These calculated values have been blurred a little, so none is exact.

The approximate r2SCAN result for the GB segregation energy E_seg per defect of the Cu Σ3(111) grain boundary with S substituted at the loose site (4× supercell) is about -0.09 eV.
In this work, the trap level Et − Ev (2-/4-) for a defect pair of antisite silicon on the nitrogen sublattice and antisite silicon on the nitrogen sublattice in beta-Si3N4 (P63/m, No. 176) (remark: Si_N–Si_N(-4) may not be converged; some electrons of Si_N–Si_N(-4) may be the host's own) at the approximate PBE0 level is 5.96 eV.
The approximate HSE06 value of the trap depth Ec − Et (0/-) for a defect pair of a substitutional gallium impurity at the indium site and a substitutional nitrogen impurity at the oxygen site in bixbyite In2O3 (Ia-3, No. 206) is about 0.95 eV.
Here the VBO (first layer relative to the second layer) for LaYO3/Pb0.5Ba0.5HfO3 on LaYO3(001) is given by approximate dielectric-dependent hybrid+SOC as about -0.14 eV.
Question: For GaAs0.3125P0.6875/GaAs0.125P0.875 on AlP(001), what is the VBO (first layer relative to the second layer) in approximate HSE06+SOC? Answer: 0.08 eV.
Approximate HSE06 predicts the trap depth Ec − Et (0/-) for Al on Hf's site next to Ti on Hf's site in monoclinic HfO2 (P21/c) to be 5.1 eV.
For the VBO (bottom layer relative to the top layer) of 1L-ZrSe2/1L-WTeS (remark: this method failed a lab check: barrier for holes), approximate r²SCAN+rVV10 with HSE06 band edges yields 0.82 eV.
